Estimated by a model fitted to DFT

ML-predicted r2SCAN+rVV10 predicts that P63/mcm Hf5Ge3(0001) on Pmmn RuB2(100) has a work of separation per unit area of 3.98 J/m^2.
ML-predicted r2SCAN+rVV10 predicts that LuN(100) [Fm-3m] on top of TiS3(10-1) [P21/m] has a work of separation per unit area of 0.98 J/m^2.
ML-predicted r2SCAN+rVV10 predicts that I41md NbP(001) on Im-3m Li(110) has a work of separation per unit area of 2.14 J/m^2.
ML-predicted r2SCAN+rVV10 predicts that Fd-3m YRh2(110) on Fm-3m ZrB12(110) has a work of separation per unit area of 4.79 J/m^2.